an ML model of the study of adsorption in HSE06 (starting from r2SCAN's structures) predicts that a NiCuZr(0 0 1) slab [Pnma, No. 62] has a HSE06 adsorption energy of OH of -1.65 eV.